These calculated values have been blurred a little, so none is exact.

Approximate r2SCAN puts the pairing energy (isolated defects minus complex) for (Nb_Zr–H_i)^{•} from Nb_Zr^{×} + H_i^{•} for a niobium–hydrogen defect pair (Nb_Zr–H_i) in monoclinic O2Zr (P21/c) at 0.17 eV.
Based on approximate r²SCAN+rVV10 with HSE06 band edges, the ΦBn for the quartz-type SiO2 (0001)/Cd (0001) interface is estimated at 2.23 eV.
Question: For monolayer WSSe (S side down) on Ti(0001) (remark: the sheet didn't stay whole), what is the work of separation without relaxation in approximate r²SCAN+rVV10? Answer: about 2.32 J/m^2.
With the approximate r²SCAN+rVV10 with HSE06 band edges functional, the conduction band offset of the film with respect to the substrate for the PbSe (110) [Fm-3m]/TaRuSb (110) [F-43m] interface works out to about -1.0 eV.
The valence band offset of the first layer with respect to the second layer for the β-(Al0.25Ga0.75)2O3/β-Al1.25In0.5Ga0.25O3 heterojunction, pseudomorphic on β-Al0.25Ga1.75O3(001) (remark: this method failed a lab check: barrier for holes), according to approximate dielectric-dependent hybrid + spin-orbit coupling, is about 0.18 eV.
With exchange and correlation described by approximate r²SCAN+rVV10, the work of separation without relaxation for the PdTe2/ML WSi2N4 junction is 0.22 J/m^2.
The value we adopt for the approximate PBE0 (0/2+) level relative to the valence band maximum of an oxygen divacancy (V_O–V_O) in hexagonal GeO2 (remark: v_O–v_O(+2) may not be converged) is 3.0 eV.
Approximate r²SCAN+rVV10 predicts the work of separation W_sep for the MgTe (10-10) [P63mc]/Si2CN4 (100) [Aea2] interface to be 0.65 J/m^2.
Approximate r2SCAN energy to transfer the dopant from the In0.5Ga0.5As interior to the interface for N replacing As or P at the interface of In0.5Ga0.5As grown on InP(001) (incorporated dose: 0.72x10^14 at/cm2): -0.04 eV.
Here the pairing energy (isolated defects minus complex) for (Si_Hf–F_i)^{×} from Si_Hf^{×} + F_i^{×} for a silicon–fluorine defect pair (Si_Hf–F_i) in baddeleyite-type HfO2 (remark: the host may rearrange around Si_Hf–F_i(0); Si_Hf–F_i can rearrange into a lower defect; the host may rearrange around F_i(0); F_i can rearrange into a lower defect) is given by approximate HSE06 as about 0.6 eV.
Q: What is the approximate r²SCAN+rVV10 work of separation W_sep for the Ti2O (01-11) [P-3m1]/Cu2ZnGeSe4 (001) [I-42m] interface (remark: this method failed a lab check: work of separation)? A: 1.5 J/m^2.
System: F (interstitial) at the boundary between the GaP layer and the underlying Si(001) (incorporated dose: 1.69x10^14 at/cm2); functional: approximate HSE06; dopant energy difference (GaP interior minus Si interior): 0.20 eV.
